None of the values below was calculated or measured; each is a machine-learned estimate of what the named method would yield. Some random noise has been added.

Next is Ge on In's site next to Si on O's site in bixbyite In2O3 (Ia-3), where surrogate HSE puts the binding energy of the complex for neutral pair from neutral constituents (energy cost of separating the pair) at 1.25 eV.
Result for a Te_As-Mnᵢ pair in gallium arsenide, surrogate HSE level, binding energy Eb for neutral defects (energy released on pairing): about 0.2 eV.
Surrogate HSE puts the pair binding energy (isolated defects minus complex) for neutral pair from neutral constituents for the complex formed by an Au interstitial and a Hf interstitial in cubic diamond (C) at 3.3 eV.
The surrogate HSE value of the association energy for neutral defects (positive means attraction) for As on Ga's site next to interstitial Ti in β-Ga2O3 (C2/m) is 0.8 eV.
The surrogate HSE prediction for the Eb (energy released on pairing) for neutral pair from neutral constituents of Ag_{i}-Na_{i} in o-hafnia (Pca2_1) is 1.0 eV.
Question: For Nbᵢ-W_Sn in rutile tin dioxide, what is the complex binding energy (> 0 is attractive) for neutral defects in surrogate HSE? Answer: 0.77 eV.
Result for the B_Ga–Cr_i pair in gallium monophosphide, surrogate HSE level, complex binding energy (positive means attraction) for neutral defects: 0.52 eV.
Here the binding energy (positive if they attract) (between neutral defects) for a pair made of a substitutional cobalt impurity at the boron site and the boron self-interstitial in c-BN is given by surrogate HSE as 2.02 eV.
For the binding energy E_b for neutral pair from neutral constituents (isolated defects minus complex) for C on O's site next to interstitial vanadium in wurtzite BeO (P63mc), the surrogate HSE value is 8.01 eV.
Checked the surrogate HSE complex binding energy (> 0 is attractive) for neutral defects for a Sc substitutional on Al neighboring a C substitutional on N in wurtzite aluminum nitride (P6₃mc) and got about 0.57 eV.
As for Sc on Sn's site next to W on Sn's site in alpha-SnO (P4/nmm), the complex binding energy (neutral pair from neutral constituents, > 0 is attractive) with surrogate HSE comes out at 0.0 eV.
System: the Ta_Ti-Ta_i associate in rutile titanium dioxide (P42/mnm, tetragonal); functional: surrogate HSE; pairing energy (neutral pair from neutral constituents, energy released on pairing): about -0.9 eV.
We report the surrogate HSE pair binding energy (positive if bound) for neutral pair from neutral constituents for a vacancy of Sr next to Mo on Sr's site in tetragonal SrTiO3 (I4/mcm) as 3.0 eV.
We consider interstitial cobalt paired with a hafnium interstitial in ordered Hf0.5Zr0.5O2 (Pc, atomically ordered alloy), for which the surrogate HSE Eb (neutral pair from neutral constituents, positive = bound) is 0.4 eV.
What does surrogate HSE give for the pair binding energy (neutral defects, positive = bound) of a defect pair of Ni at the Zr position and the Cr interstitial in monoclinic zirconium dioxide? about 6.4 eV.
